Estimates, from a fitted model

Columns: ML-estimated transverse sound velocity v_T [km/s]; ML-estimated Debye temperature [kelvin]; ML-estimated melting point [K]; ML-estimated formation enthalpy [eV per atom]
strontium barium copper antimonide (Sr0.71Ba0.29CuSb) | 2.44 265 1300 -0.73
Hf3AlCN | 3.42 429 2700 -1.2
lithium copper silver antimonide (Li4Cu2.95Ag0.05Sb) | 2.47 335 1100 -0.30
zirconium titanium carbide (Zr0.04Ti0.96C0.97) | 6.1 911 3300 -1.0
strontium mercury arsenide (SrHg2As2) | 1.76 186 1000 -0.48
Ni2CSe | 2.43 293 1100 0.00
Hf0.8Pd0.2 | 1.94 233 1800 -0.31